compound	functional	remark	static relative permittivity εr
non-crystalline Ga–Ge–W–Mg–O (15.2 at.% Ga, 13.5 at.% Ge, 4.8 at.% W, 1 at.% Mg and 65.4 at.% O)	ML-DFT (r2SCAN)	a learned potential made the glass	8.6
non-crystalline Ba–B–Si–O–N (16.2 at.% Ba, 15.8 at.% B, 13.1 at.% Si, 32.4 at.% O and 22.5 at.% N)	ML-DFT (r2SCAN)	a learned potential made the glass	10.1
non-crystalline Si–B–O–N (34 at.% Si, 3.4 at.% B, 42 at.% O and 20.7 at.% N)	ML-DFT (r2SCAN)	a learned potential made the glass	5.04
amorphous Zn76Bi20Sn4 oxide	ML-DFT (r2SCAN)	a learned potential made the glass	16.2
amorphous Al80Sc20 oxide	ML-DFT (r2SCAN)	a learned potential made the glass	10.5
non-crystalline Ta–Y–Si–O (20.2 at.% Ta, 6.8 at.% Y, 4 at.% Si and 68.9 at.% O)	ML-DFT (r2SCAN)	a learned potential made the glass	15.9
non-crystalline Al–Si–B–Mg–O–N (19 at.% Al, 11.9 at.% Si, 8.8 at.% B, 4.4 at.% Mg, 28 at.% O and 28 at.% N)	ML-DFT (r2SCAN)	a learned potential made the glass	8.1
non-crystalline Hf26.2Ge6B1.3O66.4	ML-DFT (r2SCAN)	a learned potential made the glass	16.1
non-crystalline Si–Al–Ti–O (21.8 at.% Si, 10.5 at.% Al, 2.8 at.% Ti and 64.9 at.% O)	ML-DFT (r2SCAN)	a learned potential made the glass	5.28
non-crystalline AsSbSe (atomic ratio As:Sb:Se = 31:18:51)	ML-DFT (r2SCAN)	a learned potential made the glass	17.2
non-crystalline Si–Al–O–N (32.3 at.% Si, 7.1 at.% Al, 31.5 at.% O and 29.1 at.% N)	ML-DFT (r2SCAN)	a learned potential made the glass	6.84
non-crystalline GePSe (atomic ratio Ge:P:Se = 19:25:56)	ML-DFT (r2SCAN)	a learned potential made the glass	9.8